Estimates, from a fitted model

# ML-estimated bandgap [electron-volts]; ML-estimated melting point T_m [K]; ML-estimated compression modulus [GPa]
Gd₄ScGaS₉ (gadolinium scandium gallium sulfide) 2.34 1611 75
Eu3Al1.74B0.26P4 [Pnnm] 0.79 1688 57
SnH5SI2.5F0.5N2 [Amm2] 1.94 528 13.0
LuBa₂NbO₆ (lutetium barium niobium oxide) 3.80 2753 151
Zn₀.₉₇Mg₀.₀₃Te (zinc magnesium telluride) 2.31 1461 49.7
Li3H7Os 3.29 771 34.2
AsGeTe₃ 0.64 700 34.5
BaFe₁.₇₃₆₃As₀.₀₅₃₇Se₃ 0.28 1283 30.9
SbO₀.₆S₀.₄Br 2.38 616 21.4
Cu₀.₁₃₈Au₀.₀₁₂Bi₂Se₃ (copper gold bismuth selenide) 0.65 953 39.4
AgKS (silver potassium sulfide) 1.87 1075 32.6
SrNi₂C₃N₆ 2.58 1367 70
CuSr₅Te₆ (copper strontium telluride) [C2/m, No. 12] 2.00 1531 37.5
EuHgGe0.94Sn0.06Se4 2.01 1079 35.9
Zn₀.₉₁Cd₀.₀₉O (zinc cadmium oxide) 2.97 1906 136
Bi₂Te₁.₃₂S₁.₆₈ 0.27 951 41.2